Output of a DFT surrogate for materials that may not exist (not simulated directly)

ML-r2SCAN meta-GGA run on Mg16HgPdAu4 (Immm) finished: plasma energy ħω_p = 5.59 eV